Compound & Symmetry & System & Method & Remark & Result \\
\hline
O$_{32}$Si$_8$SrZn$_{15}$ & P1 & (011) surface plane & ML-DFT (r2SCAN) & - & surface energy per unit area 0.87 J m⁻² \\
P-3m1 SrMg2Bi2(0001) on P-62m CaP(10-10) & - & - & ML-r²SCAN+rVV10 & this method failed a lab check & ideal work of separation (W$_{sep}$) 1.15 J m⁻² \\